Rough figures, taken from calculations and perturbed at random.

Applied to PtSeS on Mo0.75W0.25Te2, approximate r2SCAN+rVV10 with HSE06 band edges gives the conduction-band edge of the top layer above that of the bottom layer as -0.45 eV.
Method: approximate r2SCAN+rVV10 with HSE06 band edges; property: conduction-band edge of the top layer above that of the bottom layer; structure: PbO/PtSe2 bilayer; value: 1.79 eV.
For Mo0.75W0.25S2 on WTeS, the conduction-band edge of the top layer above that of the bottom layer at the approximate r2SCAN+rVV10 with HSE06 band edges level of theory is about -0.02 eV.
For BiOCl/CdI2 bilayer, the approximate r2SCAN+rVV10 with HSE06 band edges conduction-band edge of the top layer above that of the bottom layer is -1.51 eV.
